Machine-learning estimates for possibly hypothetical materials:

We ran ML-r²SCAN+rVV10 on monolayer GeS on Cu(100) and found that its unrelaxed work of separation is 1.27 J/m². When MoSSe monolayer (Se side down) on an Ir(110) electrode is calculated with ML-r²SCAN+rVV10, the unrelaxed work of separation is 1.68 J/m². When BiOCl monolayer on a Nb(110) electrode is calculated with ML-r²SCAN+rVV10, the unrelaxed work of separation is 1.04 J/m². When monolayer h-BN on Mo(100) is calculated with ML-r²SCAN+rVV10, the unrelaxed work of separation is 1.50 J/m². We ran ML-r²SCAN+rVV10 on monolayer WSi2N4 on NbN(100) and found that its unrelaxed work of separation is 0.57 J/m². We ran ML-r²SCAN+rVV10 on SnSe monolayer on a CoSi2(110) electrode and found that its unrelaxed work of separation is 1.60 J/m². When WSi2N4 monolayer on a Zr(0001) electrode is calculated with ML-r²SCAN+rVV10, the unrelaxed work of separation is 0.79 J/m². When PdSe2 monolayer on a Co(0001) electrode is calculated with ML-r²SCAN+rVV10, the unrelaxed work of separation is 2.96 J/m². When BiOCl monolayer on an AuAl2(111) electrode is calculated with ML-r²SCAN+rVV10, the unrelaxed work of separation is 0.35 J/m². When α-In2Se3 monolayer (tetrahedral In down) on a 1T-TaS2 electrode is calculated with ML-r²SCAN+rVV10, the unrelaxed work of separation is 0.25 J/m². When SnO monolayer on a Sn(101) electrode is calculated with ML-r²SCAN+rVV10, the unrelaxed work of separation is 0.34 J/m². We ran ML-r²SCAN+rVV10 on SnO monolayer on a Pd(100) electrode and found that its unrelaxed work of separation is 2.52 J/m². We ran ML-r²SCAN+rVV10 on SnSe monolayer on a PtTe electrode and found that its unrelaxed work of separation is 0.42 J/m². When monolayer ZrS3 on Cd(10-10) is calculated with ML-r²SCAN+rVV10, the unrelaxed work of separation is 0.40 J/m². When SnS monolayer on a Sc(10-10) electrode is calculated with ML-r²SCAN+rVV10, the unrelaxed work of separation is 4.75 J/m². When PbI2 monolayer on a Bi(0001) electrode is calculated with ML-r²SCAN+rVV10, the unrelaxed work of separation is 0.21 J/m². When WSSe monolayer (Se side down) on an In(101) electrode is calculated with ML-r²SCAN+rVV10, the unrelaxed work of separation is 0.40 J/m². When MoSe2 monolayer on a Mo(100) electrode is calculated with ML-r²SCAN+rVV10, the unrelaxed work of separation is 2.01 J/m². When SnS monolayer on a Ni(111) electrode is calculated with ML-r²SCAN+rVV10, the unrelaxed work of separation is 1.68 J/m². We ran ML-r²SCAN+rVV10 on PdS2 monolayer on an IrO2(110) electrode and found that its unrelaxed work of separation is 0.80 J/m². When monolayer α-In2Se3 (tetrahedral In down) on Os(0001) is calculated with ML-r²SCAN+rVV10, the unrelaxed work of separation is 2.60 J/m². We ran ML-r²SCAN+rVV10 on GaS monolayer on a Tl(0001) electrode and found that its unrelaxed work of separation is 0.32 J/m². We ran ML-r²SCAN+rVV10 on MoTe2 monolayer on an Au(110) electrode and found that its unrelaxed work of separation is 0.91 J/m². We ran ML-r²SCAN+rVV10 on monolayer MoTe2 on Au(111) and found that its unrelaxed work of separation is 0.77 J/m². When α-In2Se3 monolayer (tetrahedral In down) on a Ti3C2Cl2 electrode is calculated with ML-r²SCAN+rVV10, the unrelaxed work of separation is 0.22 J/m². When monolayer ZrS2 on RhTe2 is calculated with ML-r²SCAN+rVV10, the unrelaxed work of separation is 0.28 J/m². We ran ML-r²SCAN+rVV10 on monolayer PtS2 on Al(111) and found that its unrelaxed work of separation is 0.77 J/m². We ran ML-r²SCAN+rVV10 on monolayer ZrS2 on NbS2 and found that its unrelaxed work of separation is 0.26 J/m². We ran ML-r²SCAN+rVV10 on SnSe monolayer on an Os(0001) electrode and found that its unrelaxed work of separation is 2.51 J/m². When WS2 monolayer on a CoSi2(110) electrode is calculated with ML-r²SCAN+rVV10, the unrelaxed work of separation is 0.45 J/m². When monolayer arsenene on TiSe2 is calculated with ML-r²SCAN+rVV10, the unrelaxed work of separation is 0.27 J/m². We ran ML-r²SCAN+rVV10 on monolayer SnSe on ZrSiS and found that its unrelaxed work of separation is 0.39 J/m².